Estimates, from a fitted model

Columns: ML-estimated lattice constant a [Å]; ML-estimated volume per atom [Å^3]; ML-estimated nanoindentation hardness [HV]; ML-estimated total thermal conductivity [W/(m K)]; ML-estimated formation enthalpy [eV/atom]
P6/mmm YbIn₄Ga: 5.55 24.7 185 22 -0.32
R3̄m La₀.₁Gd₀.₉: 5.38 33.5 75 6.1 -0.10
Fm3̄m ScAl₀.₅Ga₀.₅F₆: 7.3 14.26 461 5.5 -3.83
I4/mcm BaCu₈.₆Ni₀.₄Si₄: 9.3 14.24 769 25 -0.20
P6̄2m Zr₅.₉Sc₀.₁FeSn₂: 8.2 21.4 651 9 -0.49
P3̄m1 CeCdAgAs₂: 4.31 23.4 270 1.4 -0.74
P4₂/mnm CuPO₃: 5.88 12.90 438 2.4 -1.86
P6̄2c In₂Ga: 7.5 23.9 88 47 -0.03
Fm3̄m BaIr₂Ge: 6.04 21.9 520 7.7 -0.45
P4/nmm BaCeDy₂O₅: 5.83 15.81 825 1.8 -3.66
I4₁/amd SrCd₁₁: 10.3 22.9 134 29 -0.12
R3̄m Ca₂ZnY₂O₆: 5.82 13.58 802 2.5 -3.31
I4/mmm K₂ZnO₂: 4.45 18.14 214 2.5 -1.58
Fm3̄m Cs₂HgCl₆: 10.2 30.6 68 0.52 -1.44
I4̄2d Hf₂Pd₂AlSb: 6.9 19.69 678 4.5 -0.82
I4/mmm GdSiMn₂S: 4.81 17.22 582 3.9 -0.97
P-6m2 LiAs4Rh6: 7.1 14.63 683 11 -0.56
P6₃/mmc Na₅As₂Au: 5.11 24.6 160 1.3 -0.51
P-3 Tl2Sn(BSe3)2: 8.5 25.2 119 0.67 -0.33
I4/mcm Mo₅Ge₀.₁₂Si₂.₈₈: 9.9 14.20 1194 16 -0.39
R3̄c B₂MgC₄N₄: 7.1 14.06 655 11 -0.35
P6₃/mmc Ce₂La: 5.16 35.0 42.3 7.9 -0.06
P6₃/m TcNaF₄: 7.0 13.60 258 2.0 -2.52
P6₃cm Li₂Co₂C₆Se₆N₆O₃: 9.5 20.7 212 2.1 -0.14
F4̄3m ZrSiNi₄: 6.9 12.54 1107 12 -0.60
I4̄2d NaSr₄Nb₃O₁₂: 6.23 13.43 748 1.6 -3.12
Pm3̄n Mo₃Os₀.₁₁Ru₀.₈₉: 5.01 15.17 786 15 0.01
F4̄3m ScPdBi: 6.5 22.0 398 4.8 -0.93
I4̄ CoGa₂Pt₃Br: 6.6 16.86 416 9 -0.50
I4̄2m (PCs₄)₃TaO₈: 10.4 31.7 189 0.64 -1.62
I4/mmm V₁.₂₃Ga₂.₇₇: 7.3 15.23 426 4.4 -0.19
I4₁/amd Cs₂SbI₆: 11.2 45.5 57 0.36 -0.96